A fitted model's guesses (not calculations):

Compound & Space group & Method & Result \\
\hline
Zr4Al3Zn3FeRh & P4mm & ML-r²SCAN & lowest free-carrier plasma energy 1.57 eV \\
LaNiCH & P4/nmm & ML-r²SCAN & atomic volume 13.0 Å^3/atom \\